Approximate values: calculated results with some random noise added.

The value we adopt for the approximate r2SCAN meta-GGA lowest site segregation energy ΔE$_{seg}$ of Se in Ti at 900 K is -0.93 eV.
With approximate r2SCAN meta-GGA, the lowest site segregation energy ΔE$_{seg}$ for boron in molybdenum at 600 K is about -4.22 eV.
With exchange and correlation described by approximate r2SCAN meta-GGA, the lowest site segregation energy ΔE$_{seg}$ for H in Pd at 550 K is -0.2 eV.
The approximate r2SCAN meta-GGA value of the lowest site segregation energy ΔE$_{seg}$ for palladium in copper at 550 K is about -0.5 eV.
The lowest site segregation energy ΔE$_{seg}$ for antimony in platinum at 900 K, according to approximate r2SCAN meta-GGA, is -1.2 eV.
Our approximate r2SCAN meta-GGA estimate of the lowest site segregation energy ΔE$_{seg}$ for ruthenium in tantalum at 700 K is -0.31 eV.
The approximate r2SCAN meta-GGA value of the lowest site segregation energy ΔE$_{seg}$ for Sc in Cu at 850 K is about -1.00 eV.
We report the approximate r2SCAN meta-GGA lowest site segregation energy ΔE$_{seg}$ for selenium in copper at 800 K as about -1.1 eV.
Note that the approximate r2SCAN meta-GGA lowest site segregation energy ΔE$_{seg}$ for mercury in tantalum at 450 K is -0.56 eV.
